Estimates for ideal, clean interfaces

When Pnma Ni2Ge(001) on I4/mmm Ba4As2O(001) is calculated with estimated r²SCAN+rVV10 (remark: this method failed a lab check: work of separation), the interfacial work of separation is 1.74 J/m^2.
We ran estimated r²SCAN+rVV10 on the hexagonal Cr$_{2}$AlC(0001)/β-TeO$_{3}$(0001) interface (remark: this method failed a lab check: work of separation) and found that its interfacial work of separation is 6.62 J/m^2.
We ran estimated r²SCAN+rVV10 on the hexagonal Ta$_{2}$AlC(0001)/face-centered cubic Pd(110) interface and found that its interfacial work of separation is 5.46 J/m^2.
We ran estimated r²SCAN+rVV10 on P-3m1 CaMg2N2(0001) on I4/mmm Ba2ZnN2(001) and found that its interfacial work of separation is 0.8 J/m^2.
We ran estimated r²SCAN+rVV10 on the FeB-type ZrGe(001)/tetragonal CrO$_{2}$(110) interface and found that its interfacial work of separation is 2.41 J/m^2.
We ran estimated r²SCAN+rVV10 on the hexagonal TiSe(10$\bar{1}$0)/hexagonal HfB$_{2}$(10$\bar{1}$1) interface and found that its interfacial work of separation is 2 J/m^2.
We ran estimated r²SCAN+rVV10 on the rhombohedral HgIn(10$\bar{1}$4)/β-MoTe$_{2}$(001) interface and found that its interfacial work of separation is 0.62 J/m^2.
When the tetragonal YSi$_{2}$(001)/monoclinic As$_{2}$Te$_{3}$(100) interface is calculated with estimated r²SCAN+rVV10 (remark: this method failed a lab check: work of separation), the interfacial work of separation is 0.49 J/m^2.
We ran estimated r²SCAN+rVV10 on the tetragonal Ti$_{5}$Se$_{4}$(100)/cubic HfC(100) interface and found that its interfacial work of separation is 0.85 J/m^2.
When the chalcopyrite AgInTe$_{2}$(110)/tetragonal ZnF$_{2}$(100) interface is calculated with estimated r²SCAN+rVV10, the interfacial work of separation is 0.48 J/m^2.
When P63/mmc MoTe2(0001) on P-3m1 MgO2H2(0001) is calculated with estimated r²SCAN+rVV10, the interfacial work of separation is 0.24 J/m^2.
When the cubic Laves phase ScNi$_{2}$(100)/tetragonal LuVO$_{4}$(110) interface is calculated with estimated r²SCAN+rVV10 (remark: this method failed a lab check: work of separation), the interfacial work of separation is 2.47 J/m^2.